Estimates for ideal, clean interfaces

formula	functional	work per unit area to separate the interface into two free surfaces [J/m2]
film of tetragonal ZrSiS(001) on body-centered cubic Mo(100)	surrogate r²SCAN+rVV10	2.53